A fitted model's guesses for possibly hypothetical materials (not first-principles results)

[ML-r2SCAN and r2SCAN+rVV10] BiSbSe3 [P2/m]: static relative permittivity = 90
[ML-r2SCAN and r2SCAN+rVV10] Sn3O4 [P42/mbc]: static relative permittivity = 12.0
[ML-DFT (r2SCAN)] Y4Zr3O12 [P-1]: static relative permittivity = 17.9
[ML-DFT (r2SCAN)] CaMg2(SO4)3 [P63/m]: static relative permittivity = 6.6
[ML-r2SCAN and r2SCAN+rVV10] CsMg3ZnAs3 [Pmm2]: static relative permittivity = 13.6
[ML-r2SCAN and r2SCAN+rVV10] GeBPO5 [P-1]: static relative permittivity = 8.8
[ML-DFT (r2SCAN)] ZnAlAsS [R3m]: static relative permittivity = 9.8
[ML-r2SCAN and r2SCAN+rVV10] AgLaSe2 [Cm]: static relative permittivity = 16.7
[ML-r2SCAN+U and HSE06] Mn3H13P7O17 [P-1]: static relative permittivity = 4.87
[ML-r2SCAN, with PBEsol+U's ε∞] KUSe3 [P21]: static relative permittivity = 17.6
[ML-r2SCAN+U and HSE06] NiGaF6 [R-3]: static relative permittivity = 6.20
[ML-DFT (r2SCAN)] La2AgAlS5 [Cmc21]: static relative permittivity = 18.7
[ML-r2SCAN+U and HSE06] YFe3B2O9 [P63/mmc]: static relative permittivity = 16.2
[ML-DFT (r2SCAN)] Al6Zn3As4P2S3 [C2]: static relative permittivity = 9.9
[ML-DFT (r2SCAN)] Ti2Ru3Ge2 [R3m]: static relative permittivity = 60.4
[ML-HSEsol] WAs2Te2 [P3m1]: static relative permittivity = 13.9
[ML-r2SCAN+U] NVO5 [P4/n]: static relative permittivity = 9.6
[ML-r2SCAN and r2SCAN+rVV10] In2Se5 [Cmc21]: static relative permittivity = 18.2
[ML-DFT (r2SCAN)] CaBeSe2 [Pmc21]: static relative permittivity = 10.9
[ML-DFT (r2SCAN)] ZnAlSbTe [R3m]: static relative permittivity = 11.3
[ML-r2SCAN+U+rVV10 and HSE06] C15H9NO3 [P-1]: static relative permittivity = 4.27
[ML-r2SCAN+U] Fe2V4O13 [C2/m]: static relative permittivity = 25.2
[ML-PBE0] Cd2GeO4 [Pnma]: static relative permittivity = 8.7
[ML-r2SCAN and r2SCAN+rVV10] Li3LaAs2 [P-3m1]: static relative permittivity = 26.0
[ML-DFT (r2SCAN)] AlBiSeS6 [P-3]: static relative permittivity = 29.2
[ML-PBE0] BaSrAlTaO6 [F-43m]: static relative permittivity = 26.9
[ML-r2SCANh] CaIn2Pb3Se4O4 [P-1]: static relative permittivity = 36.3
[ML-DFT (r2SCAN)] Sr24La7YW8N40 [P21/c]: static relative permittivity = 20.1
[ML-DFT (r2SCAN)] Li2InSiBiO8 [P1]: static relative permittivity = 11.0
[ML-r2SCAN+U and HSE06] CoFeO(AsO4) [Pc]: static relative permittivity = 11.0
[ML-r2SCAN and r2SCAN+rVV10] C5H7N3O3 [P21/c]: static relative permittivity = 4.15
[ML-DFT (r2SCAN)] KZr2(PO4)3 [R-3c]: static relative permittivity = 9.9